According to ML-hybrid DFT (HSE06), Cs4K2Si2SnAs15 (P-1) has a clamped-ion dielectric permittivity ε(∞) of 6.05.
At the ML-DFT (r2SCAN) level, trigonal CaTaPO6 (#149) shows a clamped-ion dielectric permittivity ε(∞) of 3.61.
According to ML-hybrid DFT (HSE06), cubic Pb2CoTeO6 (#225) has a clamped-ion dielectric permittivity ε(∞) of 5.38.
According to ML-hybrid DFT (HSE06), double perovskite La2MnCrO6 has a clamped-ion dielectric permittivity ε(∞) of 5.25.
According to ML-DFT (r2SCAN), BaAg2SnS4 (I222) has an ion-clamped dielectric constant (r²SCAN) of 6.03.
At the ML-DFT (r2SCAN) level, MnBrF (P-3m1) shows a clamped-ion dielectric permittivity ε(∞) of 3.25.
According to ML-DFT (r2SCAN), orthorhombic Ca3SiO (#62) has an ion-clamped dielectric constant (r²SCAN) of 13.3.
According to ML-r2SCAN+rVV10 and HSE06, monoclinic Sb2MnSe4 (#12) has a clamped-ion dielectric permittivity ε(∞) of 11.7.
According to ML-DFT (r2SCAN), monoclinic HgAs5P19 (#6) has an ion-clamped dielectric constant (r²SCAN) of 10.3.
According to ML-DFT (r2SCAN), triclinic Cd(OH)2·H2O (#1) has a clamped-ion dielectric permittivity ε(∞) of 2.81.
At the ML-DFT (r2SCAN) level, BeSnF4 (Pnma) shows an ion-clamped dielectric constant (r²SCAN) of 2.64.
At the ML-DFT (r2SCAN) level, monoclinic ScGa2N3 (#9) shows a clamped-ion dielectric permittivity ε(∞) of 5.94.